Approximate values from a learned model for known or invented materials (not calculations):

Q: What does ML-r2SCAN meta-GGA give for RbY₃SiS₇ (#173)?
A: The hole effective mass mh* is 1.82 m₀.

Task: estimate the ML-r2SCAN+U result for Tc₂Sn₂O₁₁ (#12).
Answer: high-frequency dielectric constant 4.03

Task: estimate the ML-r2SCAN meta-GGA result for BrTl₃Cu₄Te₂O₁₂ (#12).
Answer: hole effective mass mh* 3.8 m₀

Task: estimate the ML-RPBE result for the (1 0 0) surface of InFeZr₃N₅ (#12).
Answer: H adsorption energy (RPBE) -0.02 eV

Task: estimate the ML-r2SCAN+rVV10 result for a neutral Zn monovacancy in Cs₃KZn₂Sn₂ (#6) (Zn-rich growth conditions).
Answer: defect formation enthalpy ΔHf 0.71 eV

Q: What does ML-r2SCAN+rVV10 give for melt-quenched amorphous WO₃/Bi₂O₃-doped ZnO (11.8 mol% WO₃ and 7.5 mol% Bi₂O₃) (remark: a learned potential made the glass)?
A: The elastic modulus is 70 GPa.

Task: estimate the ML-r2SCAN with HSE06's shift result for amorphous Ge44Zr39Nb9Pb8 oxide (remark: a learned potential made the glass; this method failed a lab check).
Answer: estimated Tauc gap energy ET 4.62 eV

Q: What does ML-r2SCAN meta-GGA give for CeRuAl (#62)?
A: The intraband plasma frequency is 2.32 eV.

Q: What does ML-r2SCAN meta-GGA give for a film of ZnMo on amorphous ZrO₂, with 2 O/nm² at the interface (remark: a learned potential made the glass)?
A: The ideal work of separation with unrelaxed surfaces is 2.30 J/m^2.

Task: estimate the ML-r2SCAN with hybrid band edges result for amorphous Pr0.9Zr0.1O0.94N0.4 on 4H-SiC (remark: a learned potential made the glass; this method failed a lab check; 4f levels left out).
Answer: electron barrier from 4H-SiC into Pr₀.₉Zr₀.₁O₀.₉₄N₀.₄ -0.44 eV

Task: estimate the ML-r2SCAN meta-GGA result for the (0001) surface of Sr₃Ga₃SbGe₂O₁₄ (#150) (from the bulk band edges).
Answer: VBM depth below vacuum 6.25 eV

Q: What does ML-r2SCAN+rVV10 give for Cmc2₁ MoP₂(111) on top of I-42m Cu₂CdGeTe₄(001) (remark: this method failed a lab check)?
A: The work of separation W_sep is 0.99 J/m^2.